Formula, Functional, Remark, Effective work function [eV]
crystalline Hf3MoN4/amorphous HfSiO4, ML-r²SCAN, a learned potential made the glass; this method failed a lab check, 4.91